Estimated by a model fitted to DFT

| Compound | Functional | Remark | W_sep [J/m²] |
|---|---|---|---|
| I4/mmm TiGa3(112) on Cmcm Gd3NbO7(010) | estimated r²SCAN+rVV10 | this method failed a lab check: work of separation | 1.11 |